formula & symmetry & case & functional & median speed (heat carriers) [km/s] \\
\hline
AlCoO$_{4}$Zn & #91 & at 300 K & ML-r2SCAN+U & 4.28 \\
Ba$_{3}$Fe$_{3}$Ge$_{4}$O$_{16}$ & #71 & at 300 K & ML-r2SCAN+U & 2.85 \\
ClLaO$_{4}$Se & #12 & at 300 K & ML-r2SCAN+U & 2.39 \\
KN$_{14}$NaP$_{8}$ & #70 & at 300 K & ML-r2SCAN & 3.77 \\
PuLaO3 & R3 & at 300 K & ML-r2SCAN & 2.17 \\
AgInSnTe$_{4}$ & #82 & at 300 K & ML-r2SCAN+rVV10 & 1.39 \\
Mg$_{2}$SSe$_{2}$Zn & #36 & at 300 K & ML-r2SCAN & 2.33 \\
K3Fe2F9 & P63/mmc & at 300 K & ML-r2SCAN+U & 2.05 \\
Ag24As7PS32 & Cm & at 300 K & ML-r2SCAN & 1.32 \\
CaAl2O4 & P63 & at 300 K & ML-r2SCAN & 3.14 \\
Ba$_{2}$N$_{4}$SrW & #70 & at 300 K & ML-r2SCAN & 1.70 \\
Lu$_{3}$NbO$_{36}$Ta$_{12}$ & #6 & at 300 K & ML-r2SCAN & 2.65 \\
CaSe$_{3}$ & #113 & at 300 K & ML-r2SCAN+rVV10 & 1.85 \\
K$_{3}$SbSe$_{3}$ & #198 & at 300 K & ML-r2SCAN+rVV10 & 1.44 \\
Ag$_{2}$HgMgSeTe$_{3}$ & #8 & at 300 K & ML-r2SCAN+rVV10 & 1.183 \\
BaLa2CdS5 & I4/mcm & at 300 K & ML-r2SCAN & 2.15 \\